# Machine-learning estimates (not first-principles results)

Au2CuSi2 (C2/m) was studied in ML-r²SCAN, where its shear elastic modulus equals 33.1 GPa.

amorphous LiSiAlOx (Li:Si:Al = 50:42:8) was studied in ML-r²SCAN (remark: a learned potential made the glass), where its DC dielectric constant equals 6.35.

Within ML-r2SCAN+rVV10, Ac3MgTa3BeS14 (P21/c) is found to have a me* of 1.89 m0.

Within ML-r2SCAN with HSE06 band edges, MoIr/BeTe(001) (remark: this method failed a lab check) is found to have an n-type Schottky barrier of 2.19 eV.

Within an ML model of the study of a defect (r2SCAN, against HSE06's band edges, with one trapped carrier's self-interaction removed), interstitial H in Al2C3 (Pnnm) (remark: further charges may be stable) is found to have an energy of formation of the defect with the Fermi energy at the gap centre, in the growth limit that favours it of 1.15 eV.

the junction between ZnxCd1−xSe (x = 0.5) and Zn0.25Cd0.1875Mg0.5625S0.375Se0.625 (substrate: InP(001)) was studied in ML-HSE06 + spin-orbit coupling (remark: this method failed a lab check), where its CBO (Zn0.25Cd0.1875Mg0.5625S0.375Se0.625 relative to Zn0.5Cd0.5Se) equals 0.56 eV.

Within ML-r²SCAN, a pair of Ge_Be and Be_Ge antisite defects in WGeBe (Pnma) (charge: 0) is found to have a total energy change on exchanging the positions of two nearby atoms of 1.32 eV.

Within ML-r2SCAN+rVV10, amorphous Ge–As–Sb–Te (14 at.% Ge, 27 at.% As, 24 at.% Sb and 35 at.% Te) (remark: a learned potential made the glass) is found to have a modulus of elasticity of 25.8 GPa.

The neutral V_{Se} defect in As2Se3 (Pbcn) (Se-rich) was studied in ML-r²SCAN, where its formation energy E_f equals 1.03 eV.

Within an ML model of a dielectric-dependent hybrid + spin-orbit coupling, the junction between β-(AlxGa1−x)2O3 (x = 0.625) and β-(AlxGa1−x)2O3 (x = 0.75) (substrate: β-In0.25Ga1.75O3(010)) (remark: this method failed a lab check) is found to have a CBO (β-Al1.5Ga0.5O3 relative to β-Al1.25Ga0.75O3) of 0.17 eV.

Within ML-r²SCAN, Sb3Ru on amorphous Al2O3 with 2 O/nm² between them (remark: a learned potential made the glass; this method failed a lab check) is found to have a metal gate effective work function of 5.01 eV.

Within ML-r2SCAN+rVV10, amorphous Hf84Nb10Si6 oxide (remark: a learned potential made the glass) is found to have a modulus of elasticity of 138 GPa.